Task: estimate the ML-DFT (r2SCAN) result for crystalline Ti3Ag on amorphous Al2O3 with 4.5 O/nm² between them (remark: a learned potential made the glass; this method failed a lab check).
Answer: Φ_m,eff 3.7 eV

Q: What does ML-DFT (r2SCAN) give for orthorhombic Ag₄Zn₂Ca in Cmmm, orthorhombic?
A: The plasma frequency ω_p is 6.6 eV.

Q: What does ML-r²SCAN with hybrid band edges give for amorphous Ta0.6Ge0.4O2.3 on 4H-SiC (remark: a learned potential made the glass; this method failed a lab check)?
A: The electron barrier height is 0.7 eV.

Task: estimate the ML-r²SCAN+rVV10 result for hexagonal MnZr₆Sb₂ in P6₃/mmc, hexagonal.
Answer: ΔE_f -0.5 eV per atom